# A fitted model's guesses for materials that may not exist (not simulated directly)

CaPdMg2Si (Cmcm) was studied in ML-r²SCAN, where its estimated band gap equals 0.0 eV. Within ML-r2SCAN with HSE06 band edges, AuZn on Si(001), with segregated Sb (remark: this method failed a lab check) is found to have an electron barrier of 0.5 eV. Within ML-r²SCAN, Ag₄Fe₃Mo(104) surface (I4/mmm) is found to have a work function of 4.3 eV. Within ML-HSE06, NaS₄Sc₃ (P6₃mc) is found to have an estimated band gap of 0.0 eV. Ba₂O₃RuSe₃Ta (P6̄2m) was studied in ML-r²SCAN, where its plasma frequency equals 1.4 eV. Al₆InSi₂ (Immm) was studied in ML-r²SCAN, where its formation energy equals 0.1 eV/atom. a-PS (atomic ratio P:S = 44:56) was studied in ML-r2SCAN+rVV10 (remark: a learned potential made the glass), where its density equals 2.4 g/cm³. Within ML-r²SCAN, HfNb₆Ta(112) surface (Amm2) is found to have a work function of 4.5 eV.